Surrogate-model predictions for real and hypothetical materials

With ML-r2SCAN+U, we obtain for Cr$_{4}$FeMgO$_{8}$ (space group F-43m) (temp. 300 K) an isotopically pure lattice thermal conductivity of 33 W/(m K).
With ML-r2SCAN+rVV10, we obtain for the (113) surface plane of PbSe$_{3}$ (space group P4/mmm) a work function of 4.80 eV.
Calculations on P-31m CdAs2O6(10-11) on R-3 La4Ti3O12(10-14) with ML-r2SCAN+rVV10 with HSE06 band edges yield a valence offset (film less substrate) of -0.92 eV.
Calculations on the (10-10) surface plane of ordered Sr$_{2}$AgSbSe$_{0.5}$Te$_{0.5}$ (space group P-3m1) with ML-r2SCAN+rVV10 yield an ionization energy of 3.50 eV.
Calculations on Cr$_{3}$Rh$_{4}$Si (space group P-4m2) with ML-r²SCAN yield an estimated band gap of 0.00 eV.
Calculations on Pr3Ti7Ga4 (space group C2/m) with ML-r²SCAN (remark: 4f levels left out) yield an estimated band gap of 0.00 eV.
Calculations on a Ca antisite on the As site ($\mathrm{Ca_{As}}$) in As$_{2}$Ca$_{2}$O$_{7}$ (space group C2/c) with ML-r2SCAN with HSE06 band edges (remark: further charges may be stable) yield a transition level above valence band (+1/0) of 1.66 eV.
Calculations on a neutral O vacancy in La2MnTiO6 (space group P21/c) (O-rich) with ML-r2SCAN+U yield a formation energy of 6.29 eV.
Calculations on the interface between CoAl (110) and YTaO$_{4}$ (010) with ML-r2SCAN+rVV10 (remark: this method failed a lab check) yield a work of separation of 0.75 J/m².
Calculations on Te and O on each other's sites in Te16O33 (space group P1) (charge: 0) with ML-r²SCAN yield an energy to exchange two nearby atoms of 4.15 eV.
With ML-r2SCAN+rVV10, we obtain for Cl$_{5}$CsRb$_{2}$Sr (space group Immm) a hole mass of 3.6 m_e.
With ML-DD-RSH-CAM, we obtain for Al on Si's site in CaSiAsP (space group I212121) (remark: further charges may be stable) a transition level above valence band (0/-1) of 0.04 eV.
Calculations on a BN (0001) (P6$_{3}$/mmc)/TiAl (101) (P4/mmm) junction with ML-r2SCAN+rVV10 (remark: this method failed a lab check) yield a work of separation of 0.44 J/m².
Calculations on amorphous 72.3BaO·21.3HfO$_{2}$·6.4Nb$_{2}$O$_{5}$ with ML-r2SCAN+rVV10 (remark: a learned potential made the glass) yield a formation energy of -3.23 eV/atom.
With ML-HSE06, we obtain for the (011) surface plane of O$_{10}$Pb$_{6}$TeZn (space group C222$_{1}$) (from the bulk band edges) an ionization energy of 6.04 eV.
With ML-r²SCAN, we obtain for Hf2Zr6TeS3 (space group C2/m) an estimated band gap of 0.00 eV.
Calculations on amorphous Sb8S80Se12 with ML-r2SCAN with HSE06's shift (remark: a learned potential made the glass; this method failed a lab check) yield an estimated Tauc gap of 1.99 eV.
Calculations on interstitial H in Mg2Sn2As3P (space group C2) (in the growth that favours it most) with ML-r2SCAN+rVV10 with HSE06 band edges (remark: further charges may be stable) yield a formation energy with Fermi level in mid gap of 1.38 eV.
With ML-r²SCAN, we obtain for amorphous Si$_{33}$C$_{36}$N$_{20}$H$_{11}$ (2.607 g/cc) (remark: a learned potential made the glass) a static dielectric constant of 10.1.
With ML-r²SCAN, we obtain for HfSiO$_{4}$ covered by Ir$_{3}$La, with 4.5 O/nm² at the interface (remark: a learned potential made the glass; this method failed a lab check) an effective work function of 4.39 eV.
Calculations on AgScSi (space group Immm) with ML-r²SCAN yield a plasma frequency of 1.93 eV.
Calculations on Co$_{3}$FeNi$_{4}$Si$_{4}$ (space group P6$_{3}$/mmc) with ML-r²SCAN yield a plasma frequency of 2.72 eV.
With ML-r2SCAN+rVV10, we obtain for amorphous Ge$_{42}$Te$_{37}$S$_{21}$ (remark: a learned potential made the glass) a formation energy of -0.04 eV/atom.
Calculations on a Mg-for-Ga substitution ($\mathrm{Mg_{Ga}}$) in CuGaSeTe (space group Cc) (defect formation energy minimized over growth conditions) with ML-r2SCAN+rVV10 with HSE06 band edges (remark: further charges may be stable) yield a formation energy with Fermi level in mid gap of 0.28 eV.
Calculations on a PbS (111) (Fm-3m)/ScAuSn (110) (F-43m) heterostructure with ML-r2SCAN+rVV10 with HSE06 band edges yield a valence offset (film less substrate) of -0.91 eV.
With ML-HSE06, we obtain for AgErO$_{4}$Zn$_{2}$ (space group P2$_{1}$/c) (remark: 4f levels left out) an estimated band gap of 2.68 eV.
Calculations on a neutral Y vacancy defect ($\mathrm{Vac_{Y}}$) in IrO$_{3}$Y (space group Pnma) (Y-rich growth conditions) with ML-r2SCAN+U yield a formation energy of 8.65 eV.
Calculations on amorphous Zr$_{0.85}$Sc$_{0.08}$Al$_{0.07}$O$_{1.4}$N$_{0.35}$ with ML-r2SCAN+rVV10 (remark: a learned potential made the glass) yield a Young's modulus of 146 GPa.
Calculations on the (010) surface plane of Bi$_{9}$F$_{5}$N$_{2}$O$_{10}$S$_{6}$ (space group P-1) with ML-r2SCAN+rVV10 yield an ionization energy of 5.93 eV.
With ML-r2SCAN+rVV10, we obtain for Br$_{4}$SeTlV (space group C2) a hole mass of 1.78 m_e.
With ML-r²SCAN, we obtain for CoIr$_{2}$Nb (space group Cmcm) a formation energy of -0.47 eV per atom.
With ML-r2SCAN on a learned potential's paths, we obtain for In migration by the interstitial mechanism in CaAuIn (space group Pnma) (path: the easiest) a migration barrier of 0.40 eV.